Machine-learning estimates, not calculations

Sr4P2O(001) (I4/mmm)/magnesium bromide (0001) (P-3m1) interface by ML-estimated r²SCAN+rVV10 => ideal work of separation 0.27 J/m^2
AlGaN2(100) (Pmc21) [wurtzite (11-20)]/potassium auride oxide (110) (Pm-3m) interface by ML-estimated r²SCAN+rVV10 => ideal work of separation 0.89 J/m^2
Fm-3m TiC(100) on F-43m BP(100) by ML-estimated r²SCAN+rVV10 (remark: this method failed a lab check: work of separation) => ideal work of separation 3.35 J/m^2
TmIn3(111) (Pm-3m)/tin diselenide (0001) (P-3m1) interface by ML-estimated r²SCAN+rVV10 (remark: this method failed a lab check: work of separation) => ideal work of separation 1.14 J/m^2
Fd-3m MgCu2(100) on I41/amd ScPO4(110) by ML-estimated r²SCAN+rVV10 (remark: this method failed a lab check: work of separation) => ideal work of separation 0.77 J/m^2
cadmium oxide (100) (Fm-3m)/indium antimonide (100) (F-43m) interface by ML-estimated r²SCAN+rVV10 => ideal work of separation 0.79 J/m^2
ScPt(111) (Pm-3m)/Pd2B(010) (Pnnm) interface by ML-estimated r²SCAN+rVV10 => ideal work of separation 3.16 J/m^2
copper dialuminide (110) (I4/mcm)/platinum ditelluride (0001) (P-3m1) interface by ML-estimated r²SCAN+rVV10 => ideal work of separation 0.91 J/m^2
SrGa4(103) (I4/mmm)/iron(110) (Im-3m) interface by ML-estimated r²SCAN+rVV10 => ideal work of separation 2.58 J/m^2
thorium(100) (Fm-3m)/MnIr(112) (P4/mmm) interface by ML-estimated r²SCAN+rVV10 => ideal work of separation 3.7 J/m^2
LaPt2(110) (Fd-3m)/magnesium silicide (110) (Fm-3m) interface by ML-estimated r²SCAN+rVV10 (remark: this method failed a lab check: work of separation) => ideal work of separation 2.32 J/m^2
nickel(100) (Fm-3m)/CuPN2(110) (I-42d) interface by ML-estimated r²SCAN+rVV10 (remark: this method failed a lab check: work of separation) => ideal work of separation 2.98 J/m^2
cobalt monosilicide (100) (P213)/VNi3(001) (I4/mmm) interface by ML-estimated r²SCAN+rVV10 => ideal work of separation 4.49 J/m^2
cobalt(10-10) (P63/mmc)/TbMg(111) (Pm-3m) interface by ML-estimated r²SCAN+rVV10 => ideal work of separation 3.15 J/m^2
calcium stannate (001) (Pnma)/gallium nitride (110) (F-43m) interface by ML-estimated r²SCAN+rVV10 => ideal work of separation 2.09 J/m^2
Ti3O(0001) (P-31c)/ScAlN2(100) (Pmc21) [wurtzite (11-20)] interface by ML-estimated r²SCAN+rVV10 (remark: this method failed a lab check: work of separation) => ideal work of separation 3.93 J/m^2
silver aluminate (10-10) (P63/mmc)/scandium fluoride (110) (Pm-3m) interface by ML-estimated r²SCAN+rVV10 => ideal work of separation 0.68 J/m^2
indium phosphide (100) (F-43m)/cesium sulfide (001) (Pnma) interface by ML-estimated r²SCAN+rVV10 => ideal work of separation 0.72 J/m^2
Ag3Sn(100) (Pmmn)/gadolinium vanadate (100) (I41/amd) interface by ML-estimated r²SCAN+rVV10 (remark: this method failed a lab check: work of separation) => ideal work of separation 0.61 J/m^2
ditungsten carbide (010) (Pbcn)/dititanium oxide (10-10) (P-3m1) interface by ML-estimated r²SCAN+rVV10 => ideal work of separation 5.54 J/m^2
potassium(110)/FeB-structured titanium monosilicide (110) interface by ML-estimated r²SCAN+rVV10 (remark: this method has passed no lab check, and failed one on pairs that react) => ideal work of separation 0.94 J/m^2
LaMg2(100) (Fd-3m)/magnesium germanide (110) (Fm-3m) interface by ML-estimated r²SCAN+rVV10 (remark: this method failed a lab check: work of separation) => ideal work of separation 1.57 J/m^2
chromium monoboride (111) (Cmcm)/lead chlorofluoride (001) (P4/nmm) interface by ML-estimated r²SCAN+rVV10 (remark: this method failed a lab check: work of separation) => ideal work of separation 0.54 J/m^2
niobium nitride (100) (Fm-3m)/cadmium telluride (100) (F-43m) interface by ML-estimated r²SCAN+rVV10 (remark: this method failed a lab check: work of separation) => ideal work of separation 0.63 J/m^2
YGa2(0001) (P6/mmm)/magnesium fluoride (110) (P42/mnm) interface by ML-estimated r²SCAN+rVV10 (remark: this method failed a lab check: work of separation) => ideal work of separation 0.86 J/m^2
potassium lanthanum sulfide (0001) (R-3m)/barium triselenide (001) (P-421m) interface by ML-estimated r²SCAN+rVV10 => ideal work of separation 0.28 J/m^2
AuSn4(110) (Ccce)/Pt2Ge3(100) (Pnma) interface by ML-estimated r²SCAN+rVV10 => ideal work of separation 2.16 J/m^2
silver gallium telluride (110) (I-42d)/rubidium iodate (11-20) (R3m) interface by ML-estimated r²SCAN+rVV10 => ideal work of separation 0.52 J/m^2
P4/mbm V3B2(100) on Fm-3m NaBr(100) by ML-estimated r²SCAN+rVV10 (remark: this method failed a lab check: work of separation) => ideal work of separation 0.97 J/m^2
P63/mcm Zr5Al3C(10-10) on Fd-3m LaRh2(100) by ML-estimated r²SCAN+rVV10 => ideal work of separation 3.68 J/m^2
terbium(0001) (P63/mmc)/Nb5N6(0001) (P63/mcm) interface by ML-estimated r²SCAN+rVV10 => ideal work of separation 3.62 J/m^2
P4/nmm LaOBr(001) on R-3m RbErS2(0001) by ML-estimated r²SCAN+rVV10 => ideal work of separation 0.19 J/m^2